ML-r2SCAN meta-GGA gives Rb₂O₂ (Cmce) a hole mass of 5.4 m_e.
ML-r2SCAN meta-GGA predicts that BaPdO₂ (Cmcm) has a hole mass of 1.54 m_e.
ML-r2SCAN meta-GGA gives Ni₆WO₉ (R3̄) a hole mass of 4.7 m_e.
ML-HSE06 with spin-orbit coupling where it matters, averaged at 300 K, over all directions predicts that CuGa3P2S2 (Pmc21) (carriers: holes) has a mean hole mass in HSE06 of 0.73 mₑ.
ML-r2SCAN meta-GGA predicts that Sr₃SnOSe₄ (Pna2₁) has a hole mass of 2.38 m_e.
ML-HSE06 with spin-orbit coupling where it matters, averaged at 300 K, over all directions gives BeHfAsN (Cc) a mean hole mass in HSE06 of 0.35 mₑ.
ML-HSE06 with spin-orbit coupling where it matters, averaged at 300 K, over all directions predicts that AgZnSrGaTe₄ (P222) has a mean hole mass in HSE06 of 0.45 mₑ.
ML-r2SCAN meta-GGA gives Bi₂Cu₂HfCl₄Se₂ (I4/mmm) a hole mass of 0.97 m_e.
ML-r2SCAN meta-GGA predicts that Li2MnSiSe4 (Pmn21) has a hole mass of 2.82 m_e.
ML-r2SCAN+rVV10 gives monoclinic L-histidine (C₆H₉N₃O₂) a hole mass of 7.8 m_e.
ML-HSE06 with spin-orbit coupling where it matters, averaged at 300 K, over all directions gives LaZr₄(CN₂)₂N₅ (P1̄) a mean hole mass in HSE06 of 1.67 mₑ.
ML-r2SCAN meta-GGA gives MgPd(CN)₆ (Fm3̄m) a hole mass of 4.6 m_e.